Estimated by a model fitted to DFT

With surrogate HSE06, we obtain for the C–Na complex (C_O–Na_Hf) in monoclinic hafnia (P21/c) a complex binding energy for C_O¹⁺ + Na_Hf³⁻ → (C_O–Na_Hf)²⁻ (positive if bound) of 1.56 eV.
With surrogate HSE06, we obtain for Al on Ga's site next to Br on As's site in zinc-blende GaAs a complex binding energy for Fermi level at the conduction band minimum (positive if bound) of 0.26 eV.
Calculations on the As–F complex (As_C–F_C) in zinc-blende silicon carbide with surrogate HSE06 yield a complex binding energy for neutral defects (positive if bound) of 0.81 eV.
Calculations on K on Hf's site next to La on Hf's site in HfSiO4 (I41/amd) with surrogate HSE06 yield a complex binding energy for K_Hf¹⁺ + La_Hf¹⁻ → (K_Hf–La_Hf)⁰ (positive if bound) of 0.31 eV.
Calculations on the In–Na complex (In_Ga–Na_Ga) in wurtzite gallium nitride with ML-HSE06 yield a complex binding energy for In_Ga⁰ + Na_Ga²⁻ → (In_Ga–Na_Ga)²⁻ (positive if bound) of -0.06 eV.
Calculations on the Na–Si complex (Na_In–Si_Ga) in CuAu-I ordered In0.5Ga0.5As (P-4m2) (an ordered alloy) with ML-estimated HSE06 yield a complex binding energy for Na_In²⁻ + Si_Ga¹⁺ → (Na_In–Si_Ga)¹⁻ (positive if bound) of 0.6 eV.
With surrogate HSE06, we obtain for the In–Be complex (In_Al–Be_i) in wurtzite aluminum nitride a complex binding energy for In_Al⁰ + Be_i⁰ → (In_Al–Be_i)⁰ (positive if bound) of 0.32 eV.
Calculations on the P–Zn complex (P_O–Zn_Zr) in ordered Hf0.5Zr0.5O2 (Pc) (an ordered alloy) with ML-estimated HSE06 yield a complex binding energy for P_O¹⁻ + Zn_Zr²⁻ → (P_O–Zn_Zr)³⁻ (positive if bound) of 0.31 eV.
Calculations on the H–K complex (H_i–K_i) in cubic gallium phosphide with ML-predicted HSE06 yield a complex binding energy for Fermi level in the middle of the gap (positive if bound) of 0.48 eV.
Calculations on the C–N complex (C_O–N_O) in periclase (magnesium oxide) with estimated HSE06 yield a complex binding energy for C_O¹⁺ + N_O⁰ → (C_O–N_O)¹⁺ (positive if bound) of 2.76 eV.
Calculations on the vacancy–O complex (V_In–O_i) in ZB indium phosphide with ML-HSE06 yield a complex binding energy for V_In²⁻ + O_i⁰ → (V_In–O_i)²⁻ (positive if bound) of 0.57 eV.
Calculations on the O–S complex (O_In–S_O) in bixbyite indium(III) oxide (Ia-3) with ML-HSE06 yield a complex binding energy for Fermi level at the host's own trapped hole's level (positive if bound) of 1.57 eV.